Properties predicted by machine learning for known or invented materials:

Crystal & Symmetry & System & Functional & Remark & Result \\
\hline
Au(001) on ZrSi(210) & - & - & ML-r2SCAN+rVV10 & this method failed a lab check & work of separation 2.78 J/m² \\
trigonal TlSnRhCl$_6$ & #149 & - & ML-HSE06 hybrid DFT & - & predicted band gap 2.70 eV \\
triclinic AcNdEuAmZr$_4$O$_{14}$ & #1 & temperature: 300 & ML-r2SCAN meta-GGA & - & mean lattice thermal conductivity with one isotope of each element at 300 K by the Boltzmann equation in r2SCAN 2.14 W/(m K) \\
monoclinic Bi$_{16}$Zr$_7$SiO$_{40}$ & #8 & - & ML-r2SCAN meta-GGA & - & energy of formation -2.12 eV/atom \\
hexagonal Pt$_3$Zn$_4$ & #176 & - & ML-r2SCAN meta-GGA & - & bulk modulus 172 GPa \\
RbNaLi6Si8O20 & C2/m & - & ML-r2SCAN meta-GGA & - & energy of formation -2.81 eV/atom \\
rhombohedral Sc$_6$AlWN$_9$ & #166 & - & ML-r2SCAN meta-GGA & - & energy of formation -1.73 eV/atom \\
amorphous SiO$_2$-B$_2$O$_3$ (molar ratio 91.3:8.7) & - & - & ML-r2SCAN+rVV10 & a learned potential made the glass & Young's modulus 56 GPa \\
orthorhombic La$_3$Ni$_4$Zn$_4$ & #71 & - & ML-r2SCAN meta-GGA & - & bulk modulus 82 GPa \\
ZrPt deposited on a-HfO$_2$ & - & - & ML-r2SCAN meta-GGA & a learned potential made the glass; this method failed a lab check & effective work function 3.63 eV \\
rhombohedral Ca$_2$Al$_{15}$Zn$_{15}$Ni$_2$Rh$_4$ & #166 & - & ML-r2SCAN meta-GGA & - & bulk modulus 108 GPa \\
LaPdAl4Ge2 & R-3m & - & ML-r2SCAN meta-GGA & - & plasma frequency 3.47 eV \\
BaSe & Fm-3m & Pr on Ba's site, in the growth that favours it most & ML-r2SCAN+rVV10 with HSE06 band edges & further charges may be stable & formation energy with Fermi level in mid gap -0.93 eV \\
rhombohedral NiMnC$_2$O$_6$ & #148 & - & ML-r2SCAN+U & - & bulk modulus 128 GPa \\
cubic BaZnSiSn$_3$O$_6$ & #223 & - & ML-HSE06 + spin-orbit coupling & - & hole mass 1.20 m_e \\
amorphous Si0.9Y0.1O1.95 on Si3Ge & - & - & ML-r2SCAN with hybrid band edges & a learned potential made the glass; this method failed a lab check & electron barrier 3.19 eV \\